Approximate values from a learned model for known or invented materials (not first-principles results)

CaLa4Al5 in P4/mmm | ML-r2SCAN | unscreened plasma frequency 3.18 eV
LaSbS3 in Pnma | ML-r2SCAN+rVV10 | predicted band gap 1.30 eV